About these data: all values are estimated by a machine-learned model of the named method and are neither calculated nor measured. Some random noise has been added.

The predicted neutral-pair binding energy (positive when the pair is more stable than its separate neutral parts) for a vacancy on the F sublattice adjacent to one Zn atom in place of a host Ca atom in fluorite CaF2, using ML-estimated HSE06, is 0.1 eV.
When the B_i defect and the vanadium interstitial on neighbouring sites in Ga2O3 is treated with ML-estimated HSE06, the pair binding energy (neutral charge states, negative if unbound) is -0.6 eV.
According to ML-estimated HSE06, the pair dissociation energy (energy needed to split the neutral pair into isolated neutral defects) for a pair of adjacent defects in SnO comprising the Cd-on-Sn substitution and Al occupying one Sn site equals 0.47 eV.
The ML-estimated HSE06 prediction for the association energy (energy released on pairing, with all species neutral) of As substituting for Te adjacent to As at a site normally held by Zn in ZnTe is about 2.0 eV.
At the ML-estimated HSE06 level, the defect-pair binding energy for the Mo_Ga substitutional defect next to an interstitial Fe atom in zinc-blende GaP (remark: all defects neutral) is about 0.96 eV.
